Values estimated by a neural network (not calculations):

glassy Nb0.85Ta0.1Ti0.05O2.48 | ML-r2SCAN with HSE06's shift (remark: a learned potential made the glass; this method failed a lab check) | estimated Tauc bandgap Eg 4.15 eV